Formula	Space group	Functional	Remark	Result
HoScOs4 intermetallic	P6_3mc	ML-DFT-r2SCAN	-	bulk modulus 240 GPa
Zr2N2Te	Cmc2_1	ML-DFT-HSE06	-	predicted band-gap energy 1.23 eV
melt-quenched amorphous lanthanum silicon oxynitride (Si/(La+Si) = 0.17, N/(N+O) = 0.15)	-	ML-DFT-r2SCAN	a learned potential made the glass	static dielectric constant 24.6
BaScPt intermetallic	Cmmm	ML-r²SCAN+rVV10	-	plasma frequency 2.64 eV
SN8	P6/mmm	ML-DFT-r2SCAN	-	modulus of elasticity in shear 4.80 GPa
MgIn2SnAs4 (magnesium indium tin arsenide)	I-42m	ML-GW (G0W0@HSE06)	-	predicted band-gap energy 1.09 eV
amorphous Ge59Sb5Te36	-	ML-r²SCAN with HSE06's shift	a learned potential made the glass; this method failed a lab check	predicted optical gap E_opt from Tauc extrapolation 0.32 eV
ErAu2/Si(100) interface	-	ML-r²SCAN with HSE06 band edges	this method failed a lab check; 4f levels left out	ΦBn 0.24 eV